## GaZn2Cu8 [C2/m]
ML-r2SCAN meta-GGA results
estimated band-gap energy: 0.00 eV

## Mn3CoH8 [Pm-3m]
ML-r2SCAN meta-GGA results
estimated band-gap energy: 0.00 eV

## Al12Pd [R-3]
ML-r2SCAN meta-GGA results
estimated band-gap energy: 0.00 eV

## Sn2ZrO5 [R32]
ML-r²SCAN+U results
estimated band-gap energy: 2.37 eV

## Mg2InN [R-3m]
ML-r2SCAN meta-GGA results
estimated band-gap energy: 0.00 eV

## C2H10Co2F4Cl2O6P2 [C2/c]
ML-r²SCAN+rVV10 results
estimated band-gap energy: 1.86 eV

## BaIn2TiF8 [P2/m]
ML-r²SCAN+U results
estimated band-gap energy: 1.44 eV

## Ag4In3SbTe8O32 [C2/m]
ML-r²SCANh results
estimated band-gap energy: 1.23 eV

## InMg2CaBa6I [P4mm]
ML-r2SCAN meta-GGA results
estimated band-gap energy: 0.00 eV

## CuNa2KBr4 [Cmcm]
ML-r²SCAN+rVV10 results
estimated band-gap energy: 2.64 eV

## Bi4Al5Mg2 [P2/m]
ML-r²SCAN+rVV10 results
estimated band-gap energy: 0.00 eV

## YLa3N3 [P4/mmm]
ML-r2SCAN meta-GGA results
estimated band-gap energy: 0.00 eV